A fitted model's guesses for materials that may not exist.

Q: What does ML-r2SCAN+D3 give for amorphous Ga₁₅Ge₂₂S₆₃ (remark: a learned potential made the glass)?
A: The formation energy is -0.42 eV per atom.

Task: estimate the ML-DFT-r2SCAN result for amorphous Si₀.₄₃Al₀.₃₆Y₀.₂₁O₁.₇₁₅ (remark: a learned potential made the glass).
Answer: formation energy -3.18 eV per atom

Task: estimate the ML-DFT-r2SCAN result for amorphous Si55Mg45 oxynitride with 29% N (remark: a learned potential made the glass).
Answer: formation energy -2.34 eV per atom

Task: estimate the ML-r2SCAN+D3 result for amorphous As₁₆Ga₄₄S₃₆Si₄ (remark: a learned potential made the glass).
Answer: formation energy -0.54 eV per atom

Q: What does ML-r2SCAN+D3 give for amorphous Ge₁₇Se₆₉Si₁₄ (remark: a learned potential made the glass)?
A: The formation energy is -0.25 eV per atom.

Q: What does ML-DFT-r2SCAN give for amorphous Si₀.₅₅Y₀.₂₇Al₀.₁₅Ti₀.₀₃O₁.₇₉ (remark: a learned potential made the glass)?
A: The formation energy is -3.20 eV per atom.

Task: estimate the ML-r2SCAN+D3 result for amorphous Sb₆Se₁₂Sn₂₈Te₅₄ (remark: a learned potential made the glass).
Answer: formation energy -0.09 eV per atom

Q: What does ML-DFT-r2SCAN give for amorphous Si88Sc8Ta4 oxynitride with 18% N (remark: a learned potential made the glass)?
A: The formation energy is -2.56 eV per atom.

Q: What does ML-DFT-r2SCAN give for amorphous Sb73Mg27 oxynitride with 34% N (remark: a learned potential made the glass)?
A: The formation energy is -1.41 eV per atom.

Task: estimate the ML-DFT-r2SCAN result for amorphous SiLaOxNy (Si:La = 71:29, O:N = 71:29) (remark: a learned potential made the glass).
Answer: formation energy -2.57 eV per atom

Task: estimate the ML-DFT-r2SCAN result for amorphous Al₀.₇₃Si₀.₂₃Sr₀.₀₄O₁.₅₉₅ (remark: a learned potential made the glass).
Answer: formation energy -3.08 eV per atom

Q: What does ML-r2SCAN+D3 give for amorphous Sb₅Si₃₇Te₅₈ (remark: a learned potential made the glass)?
A: The formation energy is 0.01 eV per atom.

Q: What does ML-DFT-r2SCAN give for amorphous Al44As40Sr16 oxynitride with 14% N (remark: a learned potential made the glass)?
A: The formation energy is -2.48 eV per atom.

Task: estimate the ML-r2SCAN+D3 result for amorphous Ge₁₆Sb₃₆Se₄₃Te₅ (remark: a learned potential made the glass).
Answer: formation energy -0.10 eV per atom

Q: What does ML-r2SCAN+D3 give for amorphous Ga₂₇Ge₂₉Se₃₇Si₇ (remark: a learned potential made the glass)?
A: The formation energy is -0.28 eV per atom.

Task: estimate the ML-r2SCAN+D3 result for amorphous Ge₂₁La₆S₅₃Sb₅Se₁₅ (remark: a learned potential made the glass).
Answer: formation energy -0.35 eV per atom

Task: estimate the ML-DFT-r2SCAN result for amorphous Si₀.₈₅Sc₀.₁₅O₁.₉₂₅ (remark: a learned potential made the glass).
Answer: formation energy -3.00 eV per atom

Q: What does ML-r2SCAN+D3 give for amorphous As₈Ge₁₂Mg₁₁S₆₉ (remark: a learned potential made the glass)?
A: The formation energy is -0.35 eV per atom.

Task: estimate the ML-DFT-r2SCAN result for amorphous La₀.₄₅Al₀.₃₉Mg₀.₁₆O₁.₄₂ (remark: a learned potential made the glass).
Answer: formation energy -3.31 eV per atom

Q: What does ML-r2SCAN+D3 give for amorphous Ga₄Se₅₄Te₄₂ (remark: a learned potential made the glass)?
A: The formation energy is 0.01 eV per atom.

Q: What does ML-r2SCAN+D3 give for amorphous Ga₁₀Ge₉S₅₄Se₂₇ (remark: a learned potential made the glass)?
A: The formation energy is -0.18 eV per atom.

Q: What does ML-DFT-r2SCAN give for amorphous Ge77Sr14Ti9 oxynitride with 30% N (remark: a learned potential made the glass)?
A: The formation energy is -1.81 eV per atom.

Q: What does ML-DFT-r2SCAN give for amorphous SiSrScOxNy (Si:Sr:Sc = 48:41:11, O:N = 85:15) (remark: a learned potential made the glass)?
A: The formation energy is -2.92 eV per atom.

Q: What does ML-DFT-r2SCAN give for amorphous AlSiOxNy (Al:Si = 50:50, O:N = 78:22) (remark: a learned potential made the glass)?
A: The formation energy is -2.53 eV per atom.

Task: estimate the ML-r2SCAN+D3 result for amorphous Ga₄Ge₅₇Se₃₉ (remark: a learned potential made the glass).
Answer: formation energy -0.09 eV per atom

Task: estimate the ML-r2SCAN+D3 result for amorphous As₅S₉₅ (remark: a learned potential made the glass).
Answer: formation energy -0.01 eV per atom

Task: estimate the ML-DFT-r2SCAN result for amorphous Sr₀.₆₆Si₀.₃₄O₁.₃₄ (remark: a learned potential made the glass).
Answer: formation energy -3.17 eV per atom

Q: What does ML-r2SCAN+D3 give for amorphous Ge22Se64Te14 (remark: a learned potential made the glass)?
A: The formation energy is -0.10 eV per atom.

Task: estimate the ML-r2SCAN+D3 result for amorphous As₉Ga₆₉Si₁₂Te₁₀ (remark: a learned potential made the glass).
Answer: formation energy -0.31 eV per atom

Q: What does ML-r2SCAN+D3 give for amorphous As₉Ge₁₀S₄₉Te₃₂ (remark: a learned potential made the glass)?
A: The formation energy is -0.04 eV per atom.

Task: estimate the ML-DFT-r2SCAN result for amorphous Mg₀.₅₅Al₀.₂₉Ta₀.₁₆O₁.₃₈₅ (remark: a learned potential made the glass).
Answer: formation energy -2.96 eV per atom

Q: What does ML-DFT-r2SCAN give for amorphous SrSiTaOxNy (Sr:Si:Ta = 40:39:21, O:N = 77:23) (remark: a learned potential made the glass)?
A: The formation energy is -2.65 eV per atom.